Rough figures, taken from calculations and perturbed at random

compound & case & functional & Eb ((Sc_Hf-W_Hf)⁰ from Sc_Hf⁻ + W_Hf⁺, positive = bound) [eV] \\
\hline
monoclinic hafnium(IV) oxide & W_Hf-Sc_Hf associate & approximate DFT-HSE06 & 0.44 \\